(100) Rb₂Mo₂O₇ surface in C2/c by ML-DFT (r2SCAN) → ionization potential 6.63 eV
(010) NaGd(CO₃)₂ surface in Pmc2₁ by ML-DFT (r2SCAN) → ionization potential 6.11 eV
(100) YAs₃S₆ surface in P2₁/m by ML-DFT (r2SCAN) → ionization potential 5.45 eV
(331) YUF₆ surface in Fm3̄m by ML-r2SCAN+U → ionization potential 4.00 eV